Estimated by a model fitted to DFT

| Compound | Space group | Case | Theory | Remark | Result |
|---|---|---|---|---|---|
| α-quartz SiO$_{2}$ | P3$_{2}$21, No. 154 | Hf-Ag pair (Hf$_{Si}$–Ag$_{Si}$) | ML-HSE06 | shallow levels aren't counted | acceptor ionization energy (0/−) 1.67 eV |
| MgO | Fm-3m | Co migration by the interstitial mechanism, rock-salt, charge +2 | estimated HSE06 | - | migration barrier 0.53 eV |